Approximate values from a learned model (not first-principles results):

CrCl3 (0001) (R-3)/SrAu2O4 (100) (I4_1/a) was studied in ML-r2SCAN+rVV10 (remark: this method failed a lab check), where its work of separation equals 0.41 J/m².
Im-3m Ta(110) on Fd-3m Y2Ti2O7(110) was studied in ML-r2SCAN+rVV10 (remark: this method failed a lab check), where its work of separation equals 1.64 J/m².
BaSe3 (100) (P-42_1m)/Cu (111) (Fm-3m), fit 3 was studied in ML-r2SCAN+rVV10 (remark: this method failed a lab check), where its work of separation equals 1.55 J/m².
Within ML-r2SCAN+rVV10, P-3m1 CaMg2Sb2(0001) on P3121 AlPO4(0001) (remark: this method failed a lab check) is found to have a work of separation of 1.92 J/m².
Within ML-r2SCAN+rVV10, Co (111) (Fm-3m)/BaTiO3 (11-20) (R3m), fit 2 (remark: this method failed a lab check) is found to have a work of separation of 1.26 J/m².
Within ML-r2SCAN+rVV10, Pd (110) (Fm-3m)/Ge (100) (Fd-3m), fit 3 (remark: this method failed a lab check) is found to have a work of separation of 3.68 J/m².
PrHg (110) (Pm-3m)/ZnCN2 (110) (I-42d) was studied in ML-r2SCAN+rVV10 (remark: this method failed a lab check), where its work of separation equals 1.26 J/m².
Sn (101) (I4_1/amd)/LaPd3 (110) (Pm-3m) was studied in ML-r2SCAN+rVV10 (remark: this method failed a lab check), where its work of separation equals 2.65 J/m².